Properties predicted by machine learning for real and hypothetical materials (not simulated directly).

With ML-r²SCAN with HSE06 band edges, we obtain for a S-site vacancy (V<sub>S</sub>) in Rb<sub>2</sub>WS<sub>4</sub> (space group C2/m, monoclinic) (defect formation energy minimized over growth conditions) (remark: further charges may be stable) a formation energy with the Fermi level at midgap of 2.0 eV.
With ML-r2SCAN, we obtain for TcHg<sub>3</sub>As<sub>2</sub>Br<sub>5</sub> (space group P-1, triclinic) a heat of formation of -0.4 eV/atom.
With ML-r2SCAN, we obtain for the SrCu<sub>4</sub>Sn<sub>2</sub> (1 0 1) surface (space group I4/mcm, tetragonal) a vacuum work function of 4.0 eV.
With ML-r²SCAN+rVV10, we obtain for a hexagonal CdSe(0001)A/monoclinic Ba<sub>3</sub>As<sub>14</sub>(010) junction (remark: this method failed a lab check) a work of separation per unit area of 0.5 J m-2.
With ML-r2SCAN, we obtain for Ca<sub>2</sub>Ni<sub>3</sub>Zn (space group P6<sub>3</sub>/mmc, hexagonal) a rigidity modulus of 38 GPa.
With ML-r2SCAN, we obtain for a Tl<sub>3</sub>Cu/a-SiO<sub>2</sub> stack (remark: a learned potential made the glass) a rigid work of separation of 0.1 J m-2.
Calculations on the AcRh<sub>2</sub>In (1 1 0) surface (space group Fm-3m, cubic) with ML-r2SCAN yield a vacuum work function of 3.0 eV.
With ML-r²SCAN with HSE06's shift, we obtain for amorphous Al<sub>0.62</sub>Hf<sub>0.28</sub>Ta<sub>0.05</sub>Si<sub>0.05</sub>O<sub>1.59</sub>N<sub>0.084</sub> (remark: a learned potential made the glass; this method failed a lab check) a predicted optical band gap (Tauc) of 5.0 eV.